Learned estimates of DFT results

RhICl<sub>2</sub> (space group #12) by ML-r2SCAN+rVV10 => m<sub>h</sub> 2.10 m0
La<sub>3</sub>Mo<sub>5</sub>Au<sub>4</sub>Br<sub>3</sub>O<sub>20</sub> (space group #2) by ML-r²SCAN => m<sub>h</sub> 2.99 m0
NaSrSiO3(OH) (space group P21) by ML-r²SCAN => m<sub>h</sub> 6.4 m0
Be<sub>3</sub>PoTe<sub>2</sub> (space group #156) by ML-r2SCAN+rVV10 => m<sub>h</sub> 0.41 m0
In<sub>5</sub>P<sub>3</sub>Te<sub>2</sub>S (space group #25) by ML-r²SCAN => m<sub>h</sub> 0.54 m0
BaAlGeH (space group #156) by ML-r²SCAN => m<sub>h</sub> 0.49 m0
K<sub>14</sub>In<sub>4</sub>O<sub>13</sub> (space group #14) by ML-HSE06 with spin-orbit coupling where it matters, averaged at 300 K, over all directions => average effective mass of holes with the HSE06 hybrid functional 21.9 m0
C<sub>9</sub>F<sub>10</sub>Cl<sub>2</sub>N<sub>2</sub> (space group #2) by ML-r2SCAN+rVV10 => m<sub>h</sub> 9.4 m0
Na3HfF7 (space group P-4c2) by ML-r²SCAN => m<sub>h</sub> 10.4 m0
LaNdF<sub>6</sub> (space group #63) by ML-r2SCAN+rVV10 => m<sub>h</sub> 3.5 m0
Ra3Hf2O7 (space group I4/mmm) by ML-r²SCAN => m<sub>h</sub> 2.92 m0
K<sub>3</sub>OsO<sub>4</sub>(OH)<sub>2</sub> (space group #11) by ML-r2SCAN+U => m<sub>h</sub> 26.1 m0